(11-24) RaMnS3 surface (P63/mmc) / ML-r²SCAN+D4 / ionization potential 4.9 eV
CaGaF5 (C2221), (021) surface, from the bulk band edges / ML-r2SCAN meta-GGA / ionization potential 9.8 eV
Li11Co2O8 (Pmm2) / ML-r²SCAN+U / B0 85 GPa
WReON3H2 (Pm) / ML-r²SCAN+rVV10 / G-modulus 74 GPa
P6322 Ni3N(0001) on R-3m Ba3P2O8(0001) / ML-r²SCAN+rVV10 with HSE06 band edges (remark: this method failed a lab check) / n-SBH 4.2 eV
NiAl(110) on a BaWO4(101) (scheelite structure) substrate / ML-r²SCAN+rVV10 (remark: this method failed a lab check) / W_sep 0.6 J m⁻²
Zr8Sc3Zn35Ga2Cu3 (R-3) / ML-r2SCAN meta-GGA / B0 109 GPa
NiZnSnO4 (Imma), temperature: 300 K / ML-r2SCAN meta-GGA / isotopically pure κph 25 W m-1 K-1
KGa3Cl8 (P2/c) / ML-HSE06 hybrid DFT / predicted E_gap 5.2 eV
tetragonal MgH2(100) on a tetragonal PtO2(110) substrate / ML-r²SCAN+rVV10 with HSE06 band edges / valence-band edge of MgH2 above that of PtO2 -1.0 eV
Ba2Y2Sc2HfRu2As2Rh8 (I4/mmm) / ML-DFT-LDA / G-modulus 49 GPa
Hf2Cu in contact with c-BN(001) / ML-r2SCAN meta-GGA / energy per unit interface area 2.3 J m⁻²
a-Al41.8Y3.6O27.3N27.3 / ML-r²SCAN+rVV10 (remark: a learned potential made the glass) / dens. 3.3 g/cm³
amorphous Si53La43Ti4 oxynitride with 37% N / an ML model of a learned potential / dens. 4.6 g/cm³
Al (P63/mmc), silicon dissolved at low concentration / ML-r2SCAN meta-GGA / heat of solution with respect to the pure elemental solute 0.7 eV
trigonal AgScSe2(0001) on an orthorhombic NdBO3(011) substrate / ML-r²SCAN+rVV10 with HSE06 band edges (remark: 4f levels left out) / valence-band edge of AgScSe2 above that of NdBO3 2.7 eV